According to ML-r2SCAN shifted to the HSE06 gap, Dy3FeIn3S8Se2 [#5] (remark: 4f levels left out) has a predicted absorption onset relative to the band gap of 0.433 eV.